Estimates for ideal, clean interfaces

With ML-r2SCAN+rVV10, we obtain for a spinel cobalt(II,III) oxide (100)/tetragonal lead chlorofluoride (001) stack a work of separation (WoS) of 0.9 J/m².
Calculations on a cubic AuZn(100)/tetragonal tin dioxide (100) stack with ML-r2SCAN+rVV10 (remark: this method failed a lab check: work of separation) yield a work of separation (WoS) of 1.8 J/m².